ML-r²SCAN+rVV10 gives Al0.35Ta0.33Sc0.32O0.732N0.732 glass (remark: a learned potential made the glass) a Young modulus of 152 GPa. ML-HSE predicts that a W-for-Ta substitution in sulvanite-type Cu3TaTe4 (remark: further charges may be stable) has a (0/-) CTL above the VBM of 1.56 eV. ML-HSE06 with spin–orbit coupling gives the Al0.375Ga0.625As0.5Sb0.5/In0.25Al0.75As0.375Sb0.625 interface, strained to GaSb (001) (remark: this method failed a lab check) an Ec(In0.25Al0.75As0.375Sb0.625) - Ec(Al0.375Ga0.625As0.5Sb0.5) of 0.43 eV. ML-r²SCAN predicts that Sr and Pd on each other's sites in orthorhombic SrPd5Ge2 (Immm) (charge: 0) has an energy required to interchange two atoms on nearby lattice sites of 2.90 eV. ML-r²SCAN gives a neutral Ti monovacancy in orthorhombic ordered Hf0.5Ti0.5O2 (Cmmm) (Ti-rich regime) an E_form of 15.08 eV. ML-r²SCAN predicts that RbNaBiF6 (P21) has a mh of 16.5 m₀. ML-r²SCAN with HSE06's shift predicts that amorphous Hf47Al40Zr13 oxide (remark: a learned potential made the glass; this method failed a lab check) has a predicted optical band gap (Tauc) of 5.52 eV. ML-r²SCAN+rVV10 gives CdPdO2(PO4) (P21/c) an E_form of -1.37 eV per atom. ML-HSE predicts that a (0001) slab of trigonal SrInAs (P3m1) (from the bulk band edges) has a valence band maximum below the vacuum level of 3.81 eV. ML-r²SCAN gives a (110) slab of tetragonal BaFeRuGe2 (I-4m2) a surface energy of 1.08 J/m². ML-r²SCAN+rVV10, averaged at 300 K gives orthorhombic BiSrSe2Cl (Pnma) an average hole effective mass of 1.43 m₀. ML-r²SCAN gives 84.4BaO–15.6Nb2O5 glass (mol%) (remark: a learned potential made the glass) a DC dielectric constant of 16.1. ML-r²SCAN gives Cd3Rh/amorphous HfO2 (remark: a learned potential made the glass; this method failed a lab check) a Φm,eff of 3.84 eV. ML-r²SCAN with HSE06 band edges gives Sr5Si3/CdTe(001) (remark: this method failed a lab check) a ΦBn of -0.05 eV. ML-r²SCAN+rVV10 predicts that orthorhombic Cs3TaSe2S2 (Pnma) has a B0 of 16.6 GPa. ML-r²SCAN predicts that monoclinic Y2SiO5 (P2_1/c) has a mh of 4.2 m₀.